Machine-learning estimates, not calculations

surrogate r2SCAN+rVV10 gives tetragonal Sr₄P₂O(101) on monoclinic Te₂O₅(001) a work of separation per unit area of 1.2 J/m².
surrogate r2SCAN+rVV10 predicts that Cmcm SrSn(111) on F-43m SiGe(110) (remark: this method failed a lab check: work of separation) has a work of separation per unit area of 1.54 J/m².
surrogate r2SCAN+rVV10 predicts that fluorite-type PtIn₂(111) on anti-ThCr2Si2-type Gd₂BiO₂(101) has a work of separation per unit area of 1.02 J/m².
surrogate r2SCAN+rVV10 gives Fm-3m La(111) on Cmcm HfGe2(001) a work of separation per unit area of 2.53 J/m².
surrogate r2SCAN+rVV10 predicts that rhombohedral Sb(0001) on cubic Nb₃Sn(111) has a work of separation per unit area of 2.21 J/m².
surrogate r2SCAN+rVV10 predicts that fcc Cu(110) on TaN(101̄1) (P6̄2m) has a work of separation per unit area of 2.67 J/m².
surrogate r2SCAN+rVV10 predicts that β′-NbRu(101) on cubic ScAl₃(100) has a work of separation per unit area of 3.84 J/m².
surrogate r2SCAN+rVV10 gives Ag(111) on WSi-terminated W₅Si₃(110) (W5Si3 type) (remark: this method has passed no lab check, and failed one on pairs that react) an interface separation energy of 2.81 J/m².
surrogate r2SCAN+rVV10 gives hexagonal Nb₂AlC(0001) on β-Mg₂Si(111) (remark: this method failed a lab check: work of separation) a work of separation per unit area of 2.51 J/m².
surrogate r2SCAN+rVV10 predicts that zinc-blende BeTe(100) on cubic BaSnO₃(100) has a work of separation per unit area of 2.06 J/m².
surrogate r2SCAN+rVV10 gives P-62m Pt2Ge(10-11) on P213 RhSi(100) a work of separation per unit area of 2.87 J/m².
surrogate r2SCAN+rVV10 gives cubic Mo₃Ge(110) on B2 YAg(110) a work of separation per unit area of 3.2 J/m².
surrogate r2SCAN+rVV10 gives Pm-3m LaPd3(100) on I4/mmm NbGa3(001) a work of separation per unit area of 3.49 J/m².
surrogate r2SCAN+rVV10 predicts that P-31m Ta2N(10-10) on P42/mnm RuO2(100) has a work of separation per unit area of 4.2 J/m².
surrogate r2SCAN+rVV10 predicts that P-421c Pd4Se(001) on P63/mcm Ti5Si3(0001) has a work of separation per unit area of 4.98 J/m².
surrogate r2SCAN+rVV10 predicts that P-6m2 MoP(0001) on F-43m CdS(111)A (remark: this method failed a lab check: work of separation) has a work of separation per unit area of 2.45 J/m².
surrogate r2SCAN+rVV10 gives Au(001) on LiGaO₂(100) (β-NaFeO2 type) (remark: this method failed a lab check: a work of adhesion's change between two substrates) an interface separation energy of 1.37 J/m².
surrogate r2SCAN+rVV10 gives hexagonal Ru(101̄0) on monoclinic HfO₂(111̄) (remark: this method failed a lab check: work of separation) a work of separation per unit area of 1.68 J/m².
surrogate r2SCAN+rVV10 predicts that Pb(001) on La-terminated La₂SiO₅(010) (X1 oxyorthosilicate type) (remark: this method failed a lab check: a work of adhesion's change between two substrates) has an interface separation energy of 0.53 J/m².
surrogate r2SCAN+rVV10 gives hexagonal Mg(101̄0) on β-Ba₂TiO₄(010) (remark: this method failed a lab check: work of separation) a work of separation per unit area of 0.72 J/m².
surrogate r2SCAN+rVV10 gives hexagonal NiSb(101̄1) on hexagonal WC(101̄0) a work of separation per unit area of 3.2 J/m².
surrogate r2SCAN+rVV10 gives CsCl-type YbIn(100) on B2 ErMg(111) a work of separation per unit area of 2.37 J/m².
surrogate r2SCAN+rVV10 gives P212121 Ag2GeO3(011) on R-3m RbSmSe2(10-14) a work of separation per unit area of 1.16 J/m².
surrogate r2SCAN+rVV10 gives tetragonal Hf₃Si₂(100) on tetragonal YB₄(001) a work of separation per unit area of 4.7 J/m².
surrogate r2SCAN+rVV10 predicts that trigonal SiTe₂(101̄0) on SiO₂(100) (P4₁2₁2) (remark: this method failed a lab check: work of separation) has a work of separation per unit area of 1.86 J/m².
surrogate r2SCAN+rVV10 gives cubic FeNi₃(110) on rhombohedral Ga₂O₃(011̄2) (remark: this method failed a lab check: work of separation) a work of separation per unit area of 2.16 J/m².
surrogate r2SCAN+rVV10 predicts that trigonal Co₂AlSi₂(0001) on cubic BaTe(100) (remark: this method failed a lab check: work of separation) has a work of separation per unit area of 0.67 J/m².
surrogate r2SCAN+rVV10 gives hexagonal Nb₂GaC(101̄0) on orthorhombic La₄O₄Se₃(110) (remark: this method failed a lab check: work of separation) a work of separation per unit area of 1.47 J/m².
surrogate r2SCAN+rVV10 predicts that Cmcm Ca3VN3(010) on P63mc GaN(11-20) has a work of separation per unit area of 1.58 J/m².
surrogate r2SCAN+rVV10 predicts that tetragonal TiAl(101) on perovskite GdScO₃(110) (remark: this method failed a lab check: work of separation) has a work of separation per unit area of 2 J/m².
surrogate r2SCAN+rVV10 gives R-3 MgPSe3(0001) on P63/mmc InSe(0001) a work of separation per unit area of 0.21 J/m².
surrogate r2SCAN+rVV10 gives orthorhombic PtGe₂(101) on tetragonal HgCdTe₂(100) [zincblende (110)] (remark: this method failed a lab check: work of separation) a work of separation per unit area of 0.85 J/m².